crystal & functional & electron barrier [eV] \\
\hline
Os(0001) on YF3(001) (β-YF3 structure) & ML-r2SCAN+rVV10 with HSE06 band edges & 4.53 \\
baddeleyite-type ZrO2(001) with a Cu(111) overlayer & ML-r2SCAN+rVV10 with HSE06 band edges & 1.27 \\
PbWO4(101) with a Ce(001) overlayer & ML-r2SCAN+rVV10 with HSE06 band edges & 0.93 \\
baddeleyite-type ZrO2(001) with a Rh(111) overlayer & ML-r2SCAN+rVV10 with HSE06 band edges & 1.75 \\
Ce(001) on Li2SiO3(100) (lithium metasilicate structure) & ML-r2SCAN+rVV10 with HSE06 band edges & 1.61 \\
LiCl(001) with a Sn(100) overlayer & ML-r2SCAN+rVV10 with HSE06 band edges & 4.02 \\
polar orthorhombic hafnia-type HfO2(210) with a Cd(0001) overlayer & ML-r2SCAN+rVV10 with HSE06 band edges & 2.34 \\
LiGaO2(100) with an Al(111) overlayer & ML-r2SCAN+rVV10 with HSE06 band edges & 1.03 \\
Nb2O5(111) with a Ni(111) overlayer & ML-r2SCAN+rVV10 with HSE06 band edges & 0.59 \\
La2O3(0001) with a Ni(001) overlayer & ML-r2SCAN+rVV10 with HSE06 band edges & 1.94 \\
rutile-type SiO2(110) with a Bi(0001) overlayer & ML-r2SCAN+rVV10 with HSE06 band edges & 2.85 \\
LiAlO2(100) with a Na(110) overlayer & ML-r2SCAN+rVV10 with HSE06 band edges & 0.96 \\
Ir(111) on Hf-ended SrHfO3(010) (orthorhombic perovskite structure) & ML-r2SCAN+rVV10 with HSE06 band edges & 3.07 \\
CeO2(110) with a CuZn(110) overlayer & ML-r2SCAN+rVV10 with HSE06 band edges & 0.89 \\
CaTiO3(001) with a Bi(0001) overlayer & ML-r2SCAN+rVV10 with HSE06 band edges & 0.67 \\
Sb(0001) on La2O3(0001) (A-type sesquioxide structure) & ML-r2SCAN+rVV10 with HSE06 band edges & 3.14 \\
InTaO4(−111) with a Ni(001) overlayer & ML-r2SCAN+rVV10 with HSE06 band edges & 2.01 \\
NaCl(110) with an Ag(001) overlayer & ML-r2SCAN+rVV10 with HSE06 band edges & 2.62 \\
Sc2Si2O7(111) with a Na(110) overlayer & ML-r2SCAN+rVV10 with HSE06 band edges & 1.12 \\
PbWO4(001) with a Cu(111) overlayer & ML-r2SCAN+rVV10 with HSE06 band edges & 1.38 \\
La-terminated La2SiO5(010) with an Ir(111) overlayer & ML-r2SCAN+rVV10 with HSE06 band edges & 3.09 \\
Fe(110) on TiO2-ended BaTiO3(001) (cubic perovskite structure) & ML-r2SCAN+rVV10 with HSE06 band edges & 0.04 \\
quartz-type GeO2(0001) with an Au(001) overlayer & ML-r2SCAN+rVV10 with HSE06 band edges & 0.61 \\
CeO2(110) with a Ni(111) overlayer & ML-r2SCAN+rVV10 with HSE06 band edges & 0.90 \\